ML-r2SCAN with hybrid band edges gives the 4H-SiC/amorphous Ba<sub>0.6</sub>Pb<sub>0.4</sub>O<sub>1.4</sub> interface (remark: a learned potential made the glass; this method failed a lab check) a conduction band offset (insulator relative to the semiconductor) of -0.56 eV.

ML-r2SCAN+rVV10 gives MnHgSb [R3m] a bulk modulus of 36.5 GPa.

ML-r2SCAN+rVV10 with HSE06 band edges predicts that monolayer HfSe2 on ZrSiS (remark: this method failed a lab check) has a Φ<sub>Bn</sub> of 0.28 eV.

ML-r2SCAN+rVV10 gives a neutral Te vacancy in DyGeTe2 [R-3m] (Te-rich) a defect formation energy of 2.34 eV.

ML-r2SCAN+rVV10 predicts that C<sub>7</sub>H<sub>10</sub>I<sub>6</sub>O<sub>8</sub>S [P-1] has a hole mass of 2.63 m0.

ML-DFT-r2SCAN predicts that Al<sub>4</sub>Zn [P3<sub>1</sub>21] has a bulk modulus of 88 GPa.

ML-RPBE predicts that the Zn<sub>4</sub>CrMg (110) surface [F-43m] has a H adsorption energy (RPBE) of -0.16 eV.

ML-DFT-r2SCAN predicts that PbRu<sub>10</sub>SnAl<sub>8</sub> [P6<sub>3</sub>mc] has a plasma frequency of 4.25 eV.

ML-DFT-r2SCAN gives SnNi<sub>2</sub>Mg<sub>3</sub> [Fd-3m] a formation enthalpy of -0.22 eV/atom.

ML-DFT-r2SCAN predicts that LaSn3 on c-BN(001) has an interfacial energy γ of 3.29 J/m².

ML-DFT-HSE06 gives C14H15NO3 [P21] an estimated band gap E<sub>g</sub> of 4.29 eV.

ML-r2SCAN+rVV10 with HSE06 band edges gives a thallium monovacancy in Tl<sub>2</sub>Al<sub>2</sub>Se<sub>3</sub>O<sub>15</sub> [P2<sub>1</sub>/c] (in the growth regime where the defect forms most readily) (remark: further charges may be stable) a ΔH<sub>f</sub> (E<sub>F</sub> = E<sub>VBM</sub> + E<sub>g</sub>/2) of 4.77 eV.

ML-r2SCAN+rVV10 predicts that a-ZrO<sub>2</sub>–Lu<sub>2</sub>O<sub>3</sub> (70.1 mol% ZrO<sub>2</sub>, 29.9 mol% Lu<sub>2</sub>O<sub>3</sub>) (remark: a learned potential made the glass) has a Young's modulus of 131 GPa.

ML-r2SCAN+rVV10 gives Hg(IO3)2 [P3] a bulk modulus of 39.2 GPa.

ML-r2SCAN+rVV10 with HSE06 band edges predicts that I4/mmm Ba2HfS4(110) on I4/mmm La2O2Te(101) has a valence band offset (film relative to the substrate) of -1.43 eV.

ML-r2SCAN, from the Fermi surface gives RhAs2 [Fm-3m] a mean plasma frequency of 5.44 eV.

ML-DFT-HSE06 gives the VAlGa<sub>2</sub>O<sub>6</sub> (010) surface [C2/c] (from the bulk band edges) an ionization potential (IP) of 7.16 eV.

ML-DFT-r2SCAN predicts that the Pt<sub>2</sub>SrSi<sub>2</sub> (001) surface [P4/nmm] has a NH<sub>3</sub> adsorption energy using the regularized-restored SCAN (r²SCAN) functional of -0.91 eV.

ML-r2SCAN+rVV10 gives Sr7ScC24 [Pm] an estimated band gap E<sub>g</sub> of 0.00 eV.

an ML model of the study of a defect (r2SCAN, against HSE06's band edges) gives carbon in an interstitial position in Y<sub>2</sub>Ca<sub>2</sub>O<sub>5</sub> [Pnma] (remark: further charges may be stable) an E<sub>f</sub>(defect) at E<sub>F</sub> = (E<sub>V</sub> + E<sub>C</sub>)/2 for the most favorable chemical potentials of 3.99 eV.

ML-DFT-r2SCAN predicts that Ga<sub>4</sub>Zn<sub>3</sub>MgBa<sub>4</sub> [Pmm2] has a plasma frequency of 2.70 eV.

ML-DFT-r2SCAN gives Zn on top of β-Ga<sub>2</sub>O<sub>3</sub>(100) an interfacial energy γ of 0.92 J/m².

ML-DFT-PBEsol gives Ti2Si [Fm-3m] a formation enthalpy of -0.51 eV/atom.

ML-r2SCAN with HSE06 band edges gives a strontium-on-rubidium antisite in ThSrRb<sub>2</sub>O<sub>4</sub> [P2/m] (remark: further charges may be stable) a charge-state transition level (0/-) referenced to the VBM of 4.59 eV.

ML-HSE06+SOC predicts that the Si<sub>0.9375</sub>Ge<sub>0.03125</sub>Sn<sub>0.03125</sub>–In<sub>0.5625</sub>Ga<sub>0.4375</sub>As heterointerface, coherently strained to (001)-oriented InAs<sub>0.75</sub>P<sub>0.25</sub> (remark: this method failed a lab check) has a conduction band offset (second layer relative to the first layer) of 0.12 eV.

ML-HSE06+SOC gives the In<sub>0.5625</sub>Ga<sub>0.4375</sub>As–AlAs<sub>0.25</sub>Sb<sub>0.75</sub> heterointerface, coherently strained to (001)-oriented GaSb (remark: this method failed a lab check) a conduction band offset (second layer relative to the first layer) of 1.16 eV.

ML-DFT-r2SCAN gives Al<sub>78</sub>Mg<sub>11</sub>Bi<sub>11</sub> amorphous alloy (remark: a learned potential made the glass) an energy of formation ΔE<sub>f</sub> of 0.11 eV/atom.

ML-r2SCAN+rVV10 gives YRbTeHF<sub>2</sub> [I4/mmm] an electron effective mass m* of 0.75 m0.

ML-HSE06+SOC predicts that Cd0.8125Mg0.1875Se/Cd0.1875Mg0.8125Se0.8125Te0.1875 on Zn0.125Cd0.875Se(001) (remark: this method failed a lab check) has a valence band offset (first layer relative to the second layer) of 0.09 eV.

ML-r2SCAN+rVV10 with HSE06 band edges predicts that CuAu(101) on a BaO(110) (rock salt type) substrate has a Φ<sub>Bn</sub> of 1.22 eV.

ML-DFT-r2SCAN predicts that K<sub>2</sub>SbO<sub>3</sub>F [Pnma] (remark: without LO-TO splitting) has a maximum zone-center phonon frequency (no LO-TO splitting) of 793 1/cm.

ML-DFT-r2SCAN predicts that the interchange of one Ru atom and one B atom in Ru<sub>5</sub>La<sub>2</sub>B<sub>4</sub> [Fmmm] (charge: 0) has an antisite pair formation energy (nearby sites) of 1.74 eV.